To the reader: each result here is what a machine-learned model estimates the named functional would give, not a calculation or measurement. Some random noise has been added.

Density functional theory with estimated HSE06 puts the defect binding energy (pair and separate parts all uncharged, positive means bound) for one B atom in place of a host Ca atom with Br at a site normally held by F as its nearest neighbour in fluorite CaF2 at 0.87 eV.
Evaluating the interface segregation energy for an extra Ni atom between lattice sites at the interface that SiGe(110) forms with TiSi (FeB type) (remark: an idealized interface) with estimated r2SCAN gives -2.3 eV.
In the case of the complex formed when an interstitial Zr atom joins a monovacancy with four Sn substituted in its first shell in silicon (remark: all defects neutral), the stepwise interstitial binding energy from estimated HSE06 is 1.51 eV.
Estimated r2SCAN energy of segregation (dopant at the optimal interface site minus dopant in the semiconductor) for a single Ta interstitial placed at the Al (fcc)-on-Si(110) interface (remark: an idealized interface): about -2.2 eV.
In estimated HSE06, the defect binding energy (pair and separate parts all uncharged, positive means bound) associated with substitutional Bi on the Se site with an interstitial Hf atom as its nearest neighbour in bulk 2H-WSe2 is about 0.72 eV.
